Within ML-r2SCAN+rVV10, Sn2SiS4 (space group P21/m) (remark: without LO-TO splitting) is found to have a highest zone-center phonon of 538 cm⁻¹.